A fitted model's guesses for real and hypothetical materials (not simulated directly):

Y3Sc5O12 (Ia-3d) by ML-r²SCANh => ΔEf -3.8 eV/atom
Hf7SiSe12 (P21/m) by ML-GGA-PBEsol => G-modulus 31 GPa
Cu2Pt9 (Cmcm), (010) surface by an ML model of the study of adsorption in HSE06 (starting from r²SCAN's structures) => energy of oxygen adsorption with the Heyd–Scuseria–Ernzerhof (HSE06) functional 1.6 eV
Ag2ZnIn2S5 (P21) by ML-r²SCAN+rVV10 => K0 64 GPa